Machine-learning estimates, not calculations

Pt(111)/Rh2P(111) by estimated r2SCAN+rVV10 -> work of interfacial separation 3.19 J/m^2
Ba2PbO4(112)/GeSe(100) by estimated r2SCAN+rVV10 -> work of interfacial separation 1.01 J/m^2
YH2(111)/Mo(110) by estimated r2SCAN+rVV10 -> work of interfacial separation 2.58 J/m^2
Mo(110)/Tc(10-11) by estimated r2SCAN+rVV10 -> work of interfacial separation 5.64 J/m^2
Fm-3m LaSb(100) on Pmn21 Ag3PS4(100) by estimated r2SCAN+rVV10 (remark: this method failed a lab check: work of separation) -> work of interfacial separation 0.91 J/m^2
Cu3Ge(100)/Tc(0001) by estimated r2SCAN+rVV10 -> work of interfacial separation 4.3 J/m^2
Pm-3m ScRh3(100) on R-3m KLaO2(0001) by estimated r2SCAN+rVV10 (remark: this method failed a lab check: work of separation) -> work of interfacial separation 0.61 J/m^2
I4/mmm Pt2Si(100) on P6/mmm VB2(10-12) by estimated r2SCAN+rVV10 -> work of interfacial separation 3.39 J/m^2
film of CuAu(101) on rutile-structured GeO2(110) by estimated r2SCAN+rVV10 (remark: this method failed a lab check: a work of adhesion's change between two substrates) -> work of separation (WoS) 0.92 J/m^2
Nb2B3(010)/Cu2HgSiS4(110) by estimated r2SCAN+rVV10 (remark: this method failed a lab check: work of separation) -> work of interfacial separation 2.24 J/m^2
AuZn(110)/Na(110) by estimated r2SCAN+rVV10 -> work of interfacial separation 1.37 J/m^2
Fe3O4(100)/ScAs(100) by estimated r2SCAN+rVV10 -> work of interfacial separation 1.51 J/m^2
Nb(100)/V3Ge(100) by estimated r2SCAN+rVV10 -> work of interfacial separation 4.61 J/m^2
film of CoAl(110) on NaF(001) by estimated r2SCAN+rVV10 (remark: this method failed a lab check: a work of adhesion's change between two substrates) -> work of separation (WoS) 0.37 J/m^2
Pm-3m SmRh(100) on Fd-3m Bi2Ru2O7(110) by estimated r2SCAN+rVV10 -> work of interfacial separation 4.43 J/m^2
LaScO3(001)/BP(110) by estimated r2SCAN+rVV10 -> work of interfacial separation 1.94 J/m^2
F-43m NbFeSb(110) on Pnma LaInO3(100) by estimated r2SCAN+rVV10 -> work of interfacial separation 2.21 J/m^2
CuTe(001)/TaRu(110) by estimated r2SCAN+rVV10 -> work of interfacial separation 1.92 J/m^2
InGaP2(112) [zincblende (110)]/YSF(10-10) by estimated r2SCAN+rVV10 -> work of interfacial separation 0.71 J/m^2
Sb2Se3(101)/BaZrN2(001) by estimated r2SCAN+rVV10 -> work of interfacial separation 0.55 J/m^2
MoC(11-20)/MgBe2N2(0001) by estimated r2SCAN+rVV10 (remark: this method failed a lab check: work of separation) -> work of interfacial separation 2.05 J/m^2
Cmc21 BaZnF4(010) on Fm-3m LiH(100) by estimated r2SCAN+rVV10 -> work of interfacial separation 0.56 J/m^2
LaPd3(111)/ZrB12(111) by estimated r2SCAN+rVV10 -> work of interfacial separation 3.38 J/m^2
WSi2(001)/Cu15Si4(100) by estimated r2SCAN+rVV10 -> work of interfacial separation 2.95 J/m^2
Nb3S4(11-20)/AlInN2(010) [wurtzite (10-10)] by estimated r2SCAN+rVV10 (remark: this method failed a lab check: work of separation) -> work of interfacial separation 1.32 J/m^2
Pm-3m TaIr3(100) on Pmmn TaNi3(010) by estimated r2SCAN+rVV10 -> work of interfacial separation 5.37 J/m^2
LiCl(100)/InAs(110) by estimated r2SCAN+rVV10 -> work of interfacial separation 0.23 J/m^2
Ba2Nb5O9(001)/LuMg(100) by estimated r2SCAN+rVV10 -> work of interfacial separation 2.39 J/m^2
Ru(10-10)/BaZnF4(010) by estimated r2SCAN+rVV10 (remark: this method failed a lab check: work of separation) -> work of interfacial separation 0.64 J/m^2
MnAs(10-10)/ScRh3(111) by estimated r2SCAN+rVV10 -> work of interfacial separation 2.78 J/m^2
BaSnO3(100)/AgLaOS(001) by estimated r2SCAN+rVV10 -> work of interfacial separation 1.34 J/m^2
PbO(100)/Ca2Ga2O5(010) by estimated r2SCAN+rVV10 -> work of interfacial separation 0.49 J/m^2